crystal & space group & system & method & remark & ionization potential [eV] \\
\hline
LiIBi & Pnma & (210) surface & ML-r²SCAN & - & 4.73 \\
CoCrO2 & P63/mmc & (10-10) surface & ML-r2SCAN+U & - & 4.74 \\
In6IrO12 & R-3 & (0001) surface & ML-r²SCAN & - & 6.53 \\
BiLiTe2(100) surface & Fd-3m & - & ML-r2SCAN+rVV10 & - & 5.03 \\
H6Mg2Sr(101) surface & P4/mmm & - & ML-r2SCAN+rVV10 & - & 5.59 \\
Na3Ce2NpSe6 & C2/m & (112) surface & ML-r2SCAN+rVV10 & - & 3.67 \\
Ag5Br8Na3(21-31) surface & R-3m & - & ML-r2SCAN+rVV10 & - & 5.80 \\
Rb2K2ZnSb2 & R-3m & (0001) surface & ML-r2SCAN+rVV10 & - & 2.49 \\
O9Sc2Sm4(001) surface & Pnma & - & ML-r²SCAN & 4f levels left out & 5.47 \\
ErO8TlV2(001) surface & I41/a & - & ML-r²SCAN & 4f levels left out & 7.84 \\
Ge4MgTe5(10-12) surface & P-3m1 & - & ML-r²SCAN & - & 4.68 \\
Li3O19Ta7(11-20) surface & P63/m & - & ML-r²SCAN & - & 7.32 \\
BiO6Y3(111) surface & Ia-3 & - & ML-r²SCAN & - & 4.83 \\
C2H4N2O4(10-1) surface & P-1 & - & ML-r2SCAN+rVV10 & - & 6.75 \\
SbOI2Br & C2/m & (010) surface & ML-r2SCAN+rVV10 & - & 6.34 \\
MgPSbSi(013) surface & I212121 & - & ML-r²SCAN & - & 5.03 \\
Ba2K3S6U(131) surface & C2/m & - & ML-r2SCAN+rVV10 & - & 3.87 \\
ZnGeO2 & I-42d & (102) surface & ML-r²SCAN & - & 5.49 \\
Cs3Ge2I9MgSr2(011) surface & Fmmm & - & ML-r2SCAN+rVV10 & - & 4.29 \\
Ag2BeGeSe4(102) surface & I-4 & - & ML-r2SCAN+rVV10 & - & 5.78 \\
Br8Cs4I6Tl4Zn(310) surface & C2/c & - & ML-r2SCAN+rVV10 & - & 5.83 \\
BiKNa2Te3(100) surface & P213 & - & ML-r2SCAN+rVV10 & - & 4.84 \\
F14FrO2SbW2(110) surface & Pa-3 & - & ML-r2SCAN+rVV10 & - & 9.67 \\
CsMg2S3(010) surface & P1 & - & ML-r2SCAN+rVV10 & - & 4.31 \\